Crystal; Space group; Theory; Remark; Result
Pm-3m ScAl3(100) on Pca21 ZrO2(100); -; ML-r2SCAN+rVV10; this method failed a lab check; separation work 1.86 J/m2
orthorhombic O7Sn2Ta2; Cmc2_1; ML-HSE06; -; high-frequency dielectric constant 5.27